Estimates, from a fitted model

# ML-estimated melting point T_m [K]; ML-estimated highest zone-center phonon frequency [cm⁻¹]
BiK9S6 is 1063, 278
Ag3P5Sr2 is 1212, 343
PtBr2 is 677, 252
Ge2InRu2 is 1513, 305
Rh7Tl is 1892, 251
As2F12Zn is 403, 804
Pt2Ta3 is 2489, 221
MoRh2 is 2057, 241
AlHfPt2 is 2096, 260
AuZn2 is 912, 166
Br4Hf is 685, 260
Au7Ge2 is 849, 167
K0.79Rb0.21Cl is 968, 158
Al9Pr26Ru8 is 1032, 256
ErSeI is 1633, 201
Br6ClCs3TbTl is 917, 191